We used a machine-learned model to estimate what the named method would give for every value below; these are not calculations or measurements. Some random noise has been added.

The short answer is that the ML-predicted HSE06 pairwise binding energy for one Cu atom in an interstitial position and Cr on the Ge sublattice on neighbouring sites in SiGe, ordered as zinc blende (the real alloy is random) (remark: all defects neutral) is 2.4 eV.
For a vacant site bordered by three As in substitutional positions in Si (Fd-3m) after capturing B at an interstitial site, the ML-predicted HSE06 interstitial detachment energy (cost of moving the added interstitial far from the cluster, all species neutral) is 4.8 eV.
Evaluating the neutral complex binding energy for an extra Zr atom between lattice sites paired with the Ta_Ga substitutional defect at nearest-neighbour distance in GaN with ML-predicted HSE06 gives -0.8 eV.
The short answer is that the ML-predicted r2SCAN segregation energy per atom (most stable interface position minus a position inside the semiconductor) for substitutional Al located at the Si(001)/NbGe2 (CrSi2 type) boundary (remark: an idealized interface) is -1.0 eV.
ML-predicted HSE06 binding energy (cost of moving the two defects far apart, all species neutral) for Bi on the Si sublattice next to the P-on-Ge substitution in SiGe: -0.1 eV.
Checked the ML-predicted HSE06 total binding energy (neutral cluster relative to all its separate neutral parts, positive if bound) for the dopant-decorated vacancy Ga2Sn2V in Ge and got 2.3 eV.
In the case of the Ru(0001)/baddeleyite-type HfO2(001) stack with Mg at a coverage of 3/4 ML between the layers (remark: this method failed a lab check: a work of adhesion's change between two substrates), the film-substrate work of separation (including relaxation, with the impurity remaining on the surface where it is more stable) from ML-predicted r2SCAN+rVV10 is 1.69 J/m².
Density functional theory with ML-predicted HSE06 puts the neutral-pair binding energy (positive when the pair is more stable than its separate neutral parts) for Cl occupying one O site directly beside one Sc atom in an interstitial position in In2O3 at -1.6 eV.
For the interfacial work of separation for Os(0001) on anti-CdI2-type Ta2C(01-12) with 13.3 Cl atoms per square nanometre trapped beneath the film (remark: this method has passed no lab check, and failed one on pairs that react), the ML-predicted r2SCAN+rVV10 value is 1.34 J/m².
Turning to interstitial Au with the La-on-Si substitution as its nearest neighbour in SiGe, ordered as zinc blende (the real alloy is random) (remark: all defects neutral), the ML-predicted HSE06 defect-pair binding energy amounts to 2.1 eV.
